# Values estimated by a neural network for possibly hypothetical materials

Calculations on amorphous aluminum hafnium silicon oxide (Hf/(Al+Hf+Si) = 0.4, Si/(Al+Hf+Si) = 0.12) with ML-r2SCAN (remark: a learned potential made the glass) yield a static dielectric constant of 12. Calculations on amorphous Si49C51 at 2.342 g/cm³ with ML-r2SCAN (remark: a learned potential made the glass) yield a static dielectric constant of 12. Calculations on amorphous bismuth zirconium lead oxide (Zr/(Bi+Zr+Pb) = 0.39, Pb/(Bi+Zr+Pb) = 0.15) with ML-r2SCAN (remark: a learned potential made the glass) yield a static dielectric constant of 24. With ML-r2SCAN, we obtain for amorphous aluminum zirconium scandium tantalum oxide (Zr/(Al+Zr+Sc+Ta) = 0.28, Sc/(Al+Zr+Sc+Ta) = 0.13, Ta/(Al+Zr+Sc+Ta) = 0.08) (remark: a learned potential made the glass) a static dielectric constant of 15. Calculations on amorphous germanium zinc gallium zirconium oxide (Zn/(Ge+Zn+Ga+Zr) = 0.36, Ga/(Ge+Zn+Ga+Zr) = 0.15, Zr/(Ge+Zn+Ga+Zr) = 0.07) with ML-r2SCAN (remark: a learned potential made the glass) yield a static dielectric constant of 11. Calculations on amorphous Ti65Ge23La12 oxide with ML-r2SCAN (remark: a learned potential made the glass) yield a static dielectric constant of 22. With ML-r2SCAN, we obtain for amorphous Zr–Si–Te (49 at.% Zr, 10 at.% Si and 41 at.% Te) (remark: a learned potential made the glass) a static dielectric constant of 19. With ML-r2SCAN, we obtain for amorphous Si39Mg30Nb16Zr15 oxide (remark: a learned potential made the glass) a static dielectric constant of 10. Calculations on amorphous zinc phosphorus oxide (P/(Zn+P) = 0.3) with ML-r2SCAN (remark: a learned potential made the glass) yield a static dielectric constant of 9. With ML-r2SCAN, we obtain for amorphous hafnium lanthanum oxide (La/(Hf+La) = 0.06) (remark: a learned potential made the glass) a static dielectric constant of 20. With ML-r2SCAN, we obtain for amorphous silicon tungsten oxide (W/(Si+W) = 0.2) (remark: a learned potential made the glass) a static dielectric constant of 4.8. Calculations on amorphous hafnium lanthanum titanium oxide (La/(Hf+La+Ti) = 0.34, Ti/(Hf+La+Ti) = 0.08) with ML-r2SCAN (remark: a learned potential made the glass) yield a static dielectric constant of 22. With ML-r2SCAN, we obtain for amorphous Zr72Sc28 oxide (remark: a learned potential made the glass) a static dielectric constant of 23. With ML-r2SCAN, we obtain for amorphous zinc silicon tungsten indium oxide (Si/(Zn+Si+W+In) = 0.24, W/(Zn+Si+W+In) = 0.22, In/(Zn+Si+W+In) = 0.14) (remark: a learned potential made the glass) a static dielectric constant of 10. With ML-r2SCAN, we obtain for amorphous Au60Ba40 oxide (remark: a learned potential made the glass) a static dielectric constant of 14. With ML-r2SCAN, we obtain for amorphous HfAlWON (22.9 at.% Hf, 9.4 at.% Al, 2.4 at.% W, 61.3 at.% O and 3.9 at.% N) (remark: a learned potential made the glass) a static dielectric constant of 17. Calculations on amorphous HfPSiON (21.7 at.% Hf, 6.1 at.% P, 6.1 at.% Si, 56.9 at.% O and 9.3 at.% N) with ML-r2SCAN (remark: a learned potential made the glass) yield a static dielectric constant of 13. With ML-r2SCAN, we obtain for amorphous germanium tantalum oxide (Ta/(Ge+Ta) = 0.1) (remark: a learned potential made the glass) a static dielectric constant of 6.6. With ML-r2SCAN, we obtain for amorphous bismuth calcium oxide (Ca/(Bi+Ca) = 0.48) (remark: a learned potential made the glass) a static dielectric constant of 18. Calculations on amorphous SiBON (22.7 at.% Si, 14.5 at.% B, 54 at.% O and 8.8 at.% N) with ML-r2SCAN (remark: a learned potential made the glass) yield a static dielectric constant of 4.0. With ML-r2SCAN, we obtain for amorphous aluminum scandium oxide (Al0.62Sc0.38O1.5) (remark: a learned potential made the glass) a static dielectric constant of 13. Calculations on amorphous SiBCaON (33.3 at.% Si, 5.6 at.% B, 3.8 at.% Ca, 14.3 at.% O and 43 at.% N) with ML-r2SCAN (remark: a learned potential made the glass) yield a static dielectric constant of 8. With ML-r2SCAN, we obtain for amorphous Si39Al38Zr23 oxide (remark: a learned potential made the glass) a static dielectric constant of 8. With ML-r2SCAN, we obtain for amorphous tantalum titanium germanium oxide (Ti/(Ta+Ti+Ge) = 0.26, Ge/(Ta+Ti+Ge) = 0.25) (remark: a learned potential made the glass) a static dielectric constant of 16. Calculations on amorphous SiAlON (26.5 at.% Si, 13 at.% Al, 36.3 at.% O and 24.2 at.% N) with ML-r2SCAN (remark: a learned potential made the glass) yield a static dielectric constant of 7.1. With ML-r2SCAN, we obtain for amorphous Ti45Sc37Si18 oxide (remark: a learned potential made the glass) a static dielectric constant of 19. Calculations on amorphous Al42Na38P13Te7 oxide with ML-r2SCAN (remark: a learned potential made the glass) yield a static dielectric constant of 7.2. Calculations on amorphous Ge–Se–S (4 at.% Ge, 50 at.% Se and 46 at.% S) with ML-r2SCAN (remark: a learned potential made the glass) yield a static dielectric constant of 6.2. Calculations on amorphous TiON (37.4 at.% Ti, 38.2 at.% O and 24.4 at.% N) with ML-r2SCAN (remark: a learned potential made the glass) yield a static dielectric constant of 36. Calculations on amorphous Ge–As–Sb–Te (20 at.% Ge, 19 at.% As, 51 at.% Sb and 10 at.% Te) with ML-r2SCAN (remark: a learned potential made the glass) yield a static dielectric constant of 35. Calculations on Hf–In–Ge glass (37 at.% Hf, 34 at.% In and 29 at.% Ge) with ML-r2SCAN (remark: a learned potential made the glass) yield a static dielectric constant of 21. With ML-r2SCAN, we obtain for amorphous Hf39Zr25Ta19Lu17 oxide (remark: a learned potential made the glass) a static dielectric constant of 20.